Values estimated by a neural network for known or invented materials

Compound; Functional; Interfacial energy [J m⁻²]
VH₂ contact to AlN(0001̄); ML-r2SCAN; 1.62
NiSi₂ contact to Ga₂AsSb(110); ML-r2SCAN; 0.86
TaGe₂ contact to SiGe(001); ML-r2SCAN; 1.25
In on N-terminated diamond(111); ML-r2SCAN; 3.74
Zr5Pb3 on Si(110), with segregated Bi; ML-r2SCAN; 0.11
Ti3Cu4 on SiGe(001); ML-r2SCAN; -0.35
AuSn contact to O-terminated diamond(001); ML-r2SCAN; -1.43
Zr₂Ga contact to BeTe(110); ML-r2SCAN; 0.26
MnSi contact to InAs(001); ML-r2SCAN; 2.04
Be contact to GaAs(001); ML-r2SCAN; 1.67
Co2Si on GaSb(110); ML-r2SCAN; 1.39
PdSb on CdSe(10-10); ML-r2SCAN; 0.70
Hf₄CuSi₄ contact to Si(110); ML-r2SCAN; 1.02
AuGa contact to CdSe(0001̄); ML-r2SCAN; 0.45
Pt₂Si contact to c-BN(110); ML-r2SCAN; 3.73
ZrB12 on BeTe(110); ML-r2SCAN; 1.64
LaIr₂ contact to CdZnTe₂(110); ML-r2SCAN; 0.10
Mg contact to c-BN(110); ML-r2SCAN; 2.99
Zr₃Ir contact to GaN(101̄0); ML-r2SCAN; -0.55
V₃Ge contact to Si(001), with Ga segregation; ML-r2SCAN; 0.93
Sn contact to c-BN(001); ML-r2SCAN; 4.62
NiSi₂ contact to GaAs(110); ML-r2SCAN; 0.98
RhTe contact to CdSe(0001); ML-r2SCAN; 0.40
RuGa contact to AlGaSb₂(001); ML-r2SCAN; 0.56
Au₂Ga contact to Ga₂AsSb(110); ML-r2SCAN; 0.35
Sc₃FeC₄ contact to Si(001), with Zr segregation; ML-r2SCAN; 0.18
CrB on AlAs(001); ML-r2SCAN; 2.41
ErAs on AlGaAs2(001); ML-r2SCAN; 0.91
ScAg contact to AlGaN₂(0001); ML-r2SCAN; -0.70
TiB2 on 3C-SiC(001); ML-r2SCAN; 2.72
Ni₂In contact to GaN(0001); ML-r2SCAN; 1.06
Y₃Si₅ contact to 3C-SiC(001); ML-r2SCAN; 1.87